Machine-learning estimates, not calculations

{"compound": "low quartz (SiO2)", "system": "vacancy–Cr defect pair (V_O–Cr_i)", "method": "ML-DFT-HSE06", "remark": "shallow levels aren't counted", "transition level below conduction band (+1/0) [eV]": 3.2}
{"compound": "ordered Hf0.5Zr0.5O2", "space_group": "Pc", "system": "La–O defect pair (La_Hf–O_Hf), compositionally ordered alloy", "method": "surrogate DFT-HSE06", "remark": "shallow levels aren't counted", "transition level below conduction band (+2/+1) [eV]": 5.01}
{"compound": "monoclinic HfO2", "system": "Y–O defect pair (Y_Hf–O_i)", "method": "surrogate DFT-HSE06", "remark": "shallow levels aren't counted", "transition level below conduction band (+1/0) [eV]": 4.49}
{"compound": "rutile SnO2", "system": "Li–vacancy defect pair (Li_Sn–V_O)", "method": "ML-predicted DFT-HSE06", "remark": "shallow levels aren't counted", "transition level below conduction band (+2/+1) [eV]": 2.57}